Machine-learning estimates, not calculations

Q: What does ML-estimated hybrid DFT (HSE06) give for the Ta$_{\mathrm{Mo}}$–Ti$_{\mathrm{Mo}}$ pair in molybdenite (molybdenum disulfide) (P6$_3$/mmc) (remark: shallow levels aren't counted)?
A: The transition level above valence band (-1/-2) is 0.61 eV.

Task: estimate the ML-hybrid DFT (HSE06) result for the Be$_{\mathrm{Zr}}$–W$_{\mathrm{Zr}}$ pair in zircon (ZrSiO$_4$) (remark: shallow levels aren't counted).
Answer: transition level above valence band (-1/-2) 4.55 eV

Task: estimate the ML-estimated hybrid DFT (HSE06) result for the F$_{\mathrm{O}}$–Na$_{\mathrm{Si}}$ pair in low quartz (silica) (remark: shallow levels aren't counted).
Answer: transition level above valence band (0/-1) 2.33 eV

Q: What does estimated hybrid DFT (HSE06) give for the P$_{\mathrm{Si}}$–V$_{\mathrm{Si}}$ pair in 4H-silicon carbide (P6$_3$mc) (remark: shallow levels aren't counted)?
A: The transition level above valence band (-1/-2) is 2.32 eV.

Q: What does ML-estimated hybrid DFT (HSE06) give for the Cd$_{\mathrm{Al}}$–Cl$_{\mathrm{i}}$ pair in wurtzite aluminum nitride (P6$_3$mc) (remark: shallow levels aren't counted)?
A: The transition level above valence band (-1/-2) is 3.73 eV.

Task: estimate the estimated hybrid DFT (HSE06) result for the Cl$_{\mathrm{O}}$–Ge$_{\mathrm{Be}}$ pair in wurtzite beryllium oxide (P6$_3$mc) (remark: shallow levels aren't counted).
Answer: transition level above valence band (+1/-1) 6.98 eV

Task: estimate the estimated hybrid DFT (HSE06) result for the Zn$_{\mathrm{Si}}$–C$_{\mathrm{i}}$ pair in Si$_2$N$_2$O (disilicon dinitride oxide) (Cmc2$_1$) (remark: shallow levels aren't counted).
Answer: transition level above valence band (-2/-4) 5.57 eV

Task: estimate the surrogate hybrid DFT (HSE06) result for the Be$_{\mathrm{Zn}}$–Na$_{\mathrm{Zn}}$ pair in wurtzite zinc oxide (P6$_3$mc) (remark: shallow levels aren't counted).
Answer: transition level above valence band (0/-1) 0.81 eV

Task: estimate the ML-predicted hybrid DFT (HSE06) result for the Ga$_{\mathrm{B}}$–O$_{\mathrm{N}}$ pair in zinc blende boron nitride (remark: shallow levels aren't counted).
Answer: transition level above valence band (+1/0) 4.15 eV

Task: estimate the estimated hybrid DFT (HSE06) result for the Ba$_{\mathrm{Ga}}$–F$_{\mathrm{i}}$ pair in InGaZnO$_4$ (IGZO) (P2/m) (ordered alloy structure) (remark: shallow levels aren't counted).
Answer: transition level above valence band (0/-1) 1.2 eV

Q: What does ML-predicted hybrid DFT (HSE06) give for P on O's site next to interstitial Cu in monoclinic HfO2 (P21/c) (remark: shallow levels aren't counted)?
A: The transition level above valence band (+8/+7) is 0.98 eV.

Task: estimate the estimated hybrid DFT (HSE06) result for the Fe$_{\mathrm{Mg}}$–O$_{\mathrm{i}}$ pair in MgO (magnesium oxide) (Fm-3m) (remark: shallow levels aren't counted).
Answer: transition level above valence band (0/-1) 4.35 eV

Task: estimate the surrogate hybrid DFT (HSE06) result for the Sb$_{\mathrm{Hf}}$–Sc$_{\mathrm{Zr}}$ pair in HfZrO$_4$ (HZO) (Pc) (ordered alloy structure) (remark: shallow levels aren't counted).
Answer: transition level above valence band (0/-2) 4.06 eV

Task: estimate the estimated hybrid DFT (HSE06) result for Mn on Zr's site next to a vacancy of Zr in monoclinic ZrO2 (P21/c) (remark: shallow levels aren't counted).
Answer: transition level above valence band (0/-1) 1.84 eV

Task: estimate the estimated hybrid DFT (HSE06) result for the Y$_{\mathrm{Sn}}$–Be$_{\mathrm{i}}$ pair in alpha-tin monoxide (P4/nmm) (remark: shallow levels aren't counted).
Answer: transition level above valence band (+2/+1) 0.54 eV

Task: estimate the estimated hybrid DFT (HSE06) result for the N$_{\mathrm{O}}$–W$_{\mathrm{Ga}}$ pair in β-gallium oxide (C2/m) (remark: shallow levels aren't counted).
Answer: transition level above valence band (+2/+1) 2.62 eV